Approximate values: calculated results with some random noise added.

The approximate DFT (r2SCAN) result for the vacancy formation energy of vacancy-assisted diffusion of substitutional germanium on iridium sites in Ir is about 1.43 eV.
The value we adopt for the approximate DFT (r2SCAN) vacancy formation energy of vacancy-assisted diffusion of substitutional molybdenum on niobium sites in Nb is about 2.97 eV.
Approximate DFT (r2SCAN) vacancy formation energy for vacancy-assisted diffusion of substitutional ruthenium on titanium sites in hcp Ti: 2.64 eV.
Within approximate DFT (r2SCAN), the vacancy formation energy for vacancy-assisted diffusion of substitutional indium on ruthenium sites in Ru comes to about 2.9 eV.
Density functional theory with approximate DFT (r2SCAN) puts the vacancy formation energy for Mo migration by the vacancy mechanism in Rh (Fm-3m, fcc, on Rh's site, paired with a vacancy of Rh) at 2.3 eV.
In this work, the vacancy formation energy for Mn migration by the vacancy mechanism in Ag (Fm-3m, fcc, on Ag's site, paired with a vacancy of Ag) at the approximate DFT (r2SCAN) level is about 0.54 eV.
With exchange and correlation described by approximate DFT (r2SCAN), the vacancy formation energy for vacancy-assisted diffusion of substitutional germanium on titanium sites in hcp Ti is about 2.80 eV.
